Machine-learning estimates, not calculations

crystal  space group  system  method  remark  result
low quartz (SiO2)  -  sulfur dopant on an oxygen site neighboring an yttrium dopant on a silicon site  surrogate DFT-HSE06  shallow levels aren't counted  (3+/2+) triple donor level above the valence band 0.68 eV
MgO  -  germanium dopant on a magnesium site neighboring an antimony dopant on a magnesium site  ML-predicted DFT-HSE06  shallow levels aren't counted  (5+/3+) transition level above the valence band 2.04 eV
monoclinic ZrO2  -  sulfur dopant on an oxygen site neighboring a zirconium vacancy  ML-predicted DFT-HSE06  shallow levels aren't counted  (2-/4-) transition level above the valence band 3.21 eV
zinc-blende GaP  F-43m  Fe on Ga's site next to interstitial H  ML-DFT-HSE06  shallow levels aren't counted  (+/0) donor level above the valence band 0.08 eV
zinc-blende AlAs  F-43m  interstitial N next to interstitial N  ML-DFT-HSE06  shallow levels aren't counted  (0/2-) transition level above the valence band 1.79 eV
4H-SiC  P63mc  O on C's site next to interstitial Cl  ML-DFT-HSE06  shallow levels aren't counted  (3+/+) transition level above the valence band 0.4 eV
GaN  -  carbon dopant on a gallium site neighboring a native gallium interstitial  ML-predicted DFT-HSE06  shallow levels aren't counted  (4+/2+) transition level above the valence band 0.95 eV
Ge  -  substitutional sulfur neighboring an oxygen interstitial  ML-estimated DFT-HSE06  shallow levels aren't counted  (2+/+) double donor level above the valence band 0.28 eV
monoclinic HfO2  P21/c  interstitial Mn next to interstitial O  estimated DFT-HSE06  shallow levels aren't counted  (2+/+) double donor level above the valence band 2.29 eV
β-Si3N4  -  magnesium dopant on a silicon site neighboring a tellurium dopant on a nitrogen site  estimated DFT-HSE06  shallow levels aren't counted  (3+/2+) triple donor level above the valence band 0.7 eV
zinc-blende SiGe  -  phosphorus dopant on a germanium site neighboring a platinum dopant on a germanium site, chemically ordered alloy  surrogate DFT-HSE06  shallow levels aren't counted  (0/-) acceptor level above the valence band 0.75 eV
rhombohedral perovskite AlLaO3  -  carbon dopant on an oxygen site neighboring an antimony dopant on an aluminum site  ML-estimated DFT-HSE06  shallow levels aren't counted  (4+/2+) transition level above the valence band 2.22 eV
CaF2  Fm-3m  carbon dopant on a fluorine site neighboring a carbon dopant on a fluorine site  ML-DFT-HSE06  shallow levels aren't counted  (2+/+) double donor level above the valence band 5 eV
alpha-quartz GeO2  P3121  Ti on Ge's site next to a vacancy of Ge  ML-estimated DFT-HSE06  shallow levels aren't counted  (-/2-) double acceptor level above the valence band 3.87 eV
ceria (CeO2)  -  germanium dopant on a cerium site neighboring a manganese dopant on a cerium site  ML-predicted DFT-HSE06  shallow levels aren't counted  (0/-) acceptor level above the valence band 1.83 eV
ZrHfO4  Pc  nitrogen dopant on an oxygen site neighboring a rhenium dopant on a zirconium site, chemically ordered alloy  ML-predicted DFT-HSE06  shallow levels aren't counted  (6+/2+) transition level above the valence band 1.19 eV
GaSb  -  iodine dopant on an antimony site neighboring a tin dopant on a gallium site  estimated DFT-HSE06  shallow levels aren't counted  (3+/+) transition level above the valence band 0.2 eV
tungstenite (WS2)  P6_3/mmc  lithium dopant on a tungsten site neighboring a carbon interstitial  ML-predicted DFT-HSE06  shallow levels aren't counted  (+/0) donor level above the valence band 0.32 eV
2H-WSe2  -  silicon dopant on a tungsten site neighboring a selenium vacancy  ML-DFT-HSE06  shallow levels aren't counted  (0/-) acceptor level above the valence band 0.28 eV
CuAu-I ordered InGaAs2  P-4m2  Mo on In's site next to interstitial H, an ordered alloy  ML-DFT-HSE06  shallow levels aren't counted  (2+/+) double donor level above the valence band 0.16 eV
rutile TiO2  P4_2/mnm  aluminum dopant on a titanium site neighboring a germanium dopant on a titanium site  surrogate DFT-HSE06  shallow levels aren't counted  (+/-) transition level above the valence band 0.37 eV
Si  -  substitutional germanium neighboring a manganese interstitial  ML-estimated DFT-HSE06  shallow levels aren't counted  (2+/+) double donor level above the valence band 0.34 eV
cubic Y2O3  Ia-3  As on Y's site next to Hf on Y's site  ML-estimated DFT-HSE06  shallow levels aren't counted  (3+/+) transition level above the valence band 2.52 eV
Si2N2O  Cmc2_1  iodine dopant on an oxygen site neighboring an oxygen vacancy  ML-estimated DFT-HSE06  shallow levels aren't counted  (2-/3-) triple acceptor level above the valence band 6.43 eV
ZnGaInO4  P2/m  aluminum dopant on a gallium site neighboring a native gallium interstitial, chemically ordered alloy  ML-DFT-HSE06  shallow levels aren't counted  (3+/+) transition level above the valence band 2.6 eV
rutile SnO2  P42/mnm  Be on Sn's site next to Zn on Sn's site  ML-estimated DFT-HSE06  shallow levels aren't counted  (-/2-) double acceptor level above the valence band 1.58 eV
α-Al2O3  R-3c  fluorine dopant on an oxygen site neighboring a sulfur dopant on an oxygen site  ML-DFT-HSE06  shallow levels aren't counted  (2+/+) double donor level above the valence band 1.29 eV
HfSiO4  I41/amd  Na on Si's site next to Zn on Si's site  ML-DFT-HSE06  shallow levels aren't counted  (2+/+) double donor level above the valence band 0.09 eV
cubic diamond (C)  -  substitutional sulfur neighboring substitutional zinc  ML-estimated DFT-HSE06  shallow levels aren't counted  (+/0) donor level above the valence band 0.99 eV
wurtzite BeO  -  carbon dopant on an oxygen site neighboring a niobium dopant on a beryllium site  surrogate DFT-HSE06  shallow levels aren't counted  (2-/3-) triple acceptor level above the valence band 8.82 eV
zinc-blende InP  F-43m  B on In's site next to interstitial F  ML-estimated DFT-HSE06  shallow levels aren't counted  (+/0) donor level above the valence band 0.48 eV
ZrSiO4  I41/amd  N on O's site next to interstitial vanadium (V, which isn't a vacancy)  ML-estimated DFT-HSE06  shallow levels aren't counted  (2+/+) double donor level above the valence band 2.97 eV